Surrogate-model predictions

At the ML-r2SCAN+rVV10 level, LaZn(110) on Cu2WS4(001) (remark: this method failed a lab check: work of separation) shows an interfacial work of separation of 1.15 J m-2.

According to ML-r2SCAN+rVV10, Pm-3m YAg(100) on Pnma Ni2Si(100) has an interfacial work of separation of 4.23 J m-2.

At the ML-r2SCAN+rVV10 level, NiAl(110) on a MgAl2O4(001) substrate (remark: this method failed a lab check: a work of adhesion's change between two substrates) shows an interfacial work of separation of 0.62 J m-2.

At the ML-r2SCAN+rVV10 level, NdZn(100) on Cu6Sn5(001) shows an interfacial work of separation of 2.54 J m-2.